These notes report only estimates from a machine-learned model of what the named methods would give, not calculations or measurements. Some random noise has been added.

The ML-predicted r2SCAN number for the interface segregation energy (lowest-energy interface site minus semiconductor bulk site) of one Al atom in place of a host Ge atom at the boundary between Ge(001) and a film of amorphous HfO2 (remark: an idealized interface; a learned potential made the glass) is -2.0 eV.
With the ML-predicted HSE06 functional, the pairwise binding energy for the nearest-neighbour configuration of one Mn atom in an interstitial position and one vanadium atom in place of a host Ge atom in Ge (Fd-3m) (remark: all defects neutral) works out to 2.3 eV.
Method: ML-predicted r2SCAN; property: segregation energy (negative when the best interface site is more stable than a site inside the semiconductor); structure: the S interstitial where Fe (bcc) meets Ge(110) (remark: an idealized interface); value: -3.5 eV.
With the ML-predicted r2SCAN+rVV10 functional, the interfacial work of separation for the Cr(110)/rock salt-type NaF(001) interface with 11.2 atoms of B per square nanometre (remark: this method failed a lab check: a work of adhesion's change between two substrates) works out to 0.4 J/m².
Next is the Sb2SeV complex in silicon (remark: all defects neutral), where ML-predicted HSE06 puts the cumulative binding energy at 5.8 eV.
Based on ML-predicted HSE06, the pair binding energy for the S_O substitutional defect directly beside substitutional F on the O site in HfO2 (Pca21) (remark: all defects neutral) is estimated at 0.3 eV.
System: the nearest-neighbour configuration of interstitial Pt and an interstitial C atom in SiGe, ordered as zinc blende (the real alloy is random); functional: ML-predicted HSE06; pair binding energy (neutral charge states, negative if unbound): about 1.3 eV.
Our ML-predicted r2SCAN estimate of the work of separation after relaxation for Ru(0001) on LiAlO2(100) (γ-LiAlO2 structure) with 13.5 atoms of S per square nanometre where the two meet (remark: not checked against measurements) is 0.1 J/m2.
The short answer is that the ML-predicted r2SCAN interfacial dopant segregation energy for the amorphous Hf0.9Si0.1O1.45N0.36/SiGe(001) heterointerface hosting a single Ag interstitial (remark: an idealized interface; a learned potential made the glass) is -1.6 eV.
The table lists the ML-predicted HSE06 association energy (energy released on pairing, with all species neutral) for a pair of adjacent defects in hafnon, HfSiO4 comprising one La atom in place of a host Si atom and interstitial W as about 6.9 eV.
Turning to Mn at an interstitial site and As occupying one Ge site on neighbouring sites in Ge (Fd-3m), the ML-predicted HSE06 neutral-pair binding energy (positive when the pair is more stable than its separate neutral parts) amounts to 0.0 eV.
